Estimates, from a fitted model

Columns: ML-estimated lattice constant a [nm]; ML-estimated volume per atom [Å^3]
Hf1.11Mo0.89P [No. 189], 0.738 15.84
KSiNO [No. 140], 0.679 13.85
Fe10Cu2O17 [No. 227], 0.791 10.35
AgSnN [No. 183], 0.3864 17.97
CsSn2P3O12 [No. 167], 0.901 13.87
Cr0.1O0.9N0.73 [No. 225], 0.978 14.16
K3Li3Ga2F12 [No. 230], 0.965 13.35
SnMo3Te3 [P63/m], 1.050 24.9
RbBa4Nb0.1Sb2.9O [No. 140], 1.003 36.6
YAs3 [No. 166], 0.690 21.7
Ni1.8612Li0.1188V0.97Al1.05 [No. 225], 0.659 12.27
AsH6S4N [I-42d], 0.832 14.39
Gd0.99La0.01O0.7H1.6 [No. 225], 0.5999 11.77
LaB2N2 [No. 127], 0.5631 11.53
Gd4Ge2S3O7 [No. 141], 0.984 15.49
CsPSe3 [P3121], 1.038 32.9
Ge0.7178Si0.0222V0.21O2 [No. 136], 0.4491 9.63
Te2O7 [No. 227], 0.737 12.74
Ba2Hf7O16 [No. 148], 0.736 13.13
Fe1.062Sc0.708Ni0.96Ru0.27P [I-4], 0.869 12.82
RbCuAsO4 [No. 148], 0.764 15.89
GaCuAs2Se6 [P-31c], 0.642 24.1
ordered Ga0.5Al0.5Br2 [No. 112], 0.786 32.9
Pd2FeSn [No. 139], 0.5592 15.48
Ag11Ir2 [No. 217], 0.637 16.60
BaLi2Cd2Si2 [No. 166], 0.4599 22.5
Hg3PBrO4 [No. 198], 0.815 16.70
NaOs1.598Pt0.102As2 [No. 139], 0.6150 18.32
V16Se3 [No. 166], 0.762 13.97
Be2W3O8 [No. 186], 0.5408 10.05
KSrSb [P-62m], 0.851 37.0
Ru0.97Ir0.03Se2 [No. 205], 0.6025 17.34